| compound | symmetry | functional | remark | estimated band gap [eV] |
|---|---|---|---|---|
| Li₂Se₄SiZn | Pmn2₁ | ML-HSE06 | - | 3.20 |
| AsO₃Ra | C2/m | ML-HSE06 | - | 4.28 |
| Ag₄AlLaO₆PS₂ | Pmm2 | ML-HSE06 | - | 0.00 |
| Hf₂InMn₂O₁₀Sm | C2 | ML-HSE06 | 4f levels left out | 2.87 |
| In₃LaTe₆ | P4/ncc | ML-HSEsol | - | 1.38 |
| ordered Sr₀.₅Ca₀.₅BrO₄ | I4̄ | ML-HSE06 | - | 4.86 |
| As₂CeO₆Rb₂ | P3̄m1 | ML-HSE06 | - | 2.87 |
| BaNi₃O₁₂Sn₄ | Pm | ML-HSE06 | - | 2.80 |
| Cu₂HgS₂SnTe₂ | I4₁/acd | ML-GW (G0W0@HSE06) | - | 0.39 |
| Cs₂Ir₂O₁₂SbU | C2 | ML-HSE06 | - | 1.16 |
| AgCl₂NbO₂ | Amm2 | ML-DD-RSH-CAM with spin-orbit coupling | - | 3.81 |
| CaCdF₆Rb₂ | P4/nbm | ML-HSE06 | - | 6.60 |